Predictions of a model fitted to DFT (not simulated directly):

ML-r2SCAN predicts that SmPd4Zr4 (I4/mmm, #139) has a phonon-limited resistivity at 300 K of 40.1 μΩ cm.
ML-HSE06 predicts that FrTiVCdBr9 (C2, #5) has a predicted band gap of 2.05 eV.
an ML model of a dielectric-dependent hybrid + spin-orbit coupling predicts that the β-Al0.5In0.25Ga1.25O3/β-(Al0.75Ga0.25)2O3 interface on β-Ga2O3(−201) (remark: this method failed a lab check) has a hole barrier from the first layer into the second of 0.52 eV.
ML-r²SCAN+rVV10 gives Cu3Se2Te (P6_3/mmc, #194) a formation energy of -0.10 eV per atom.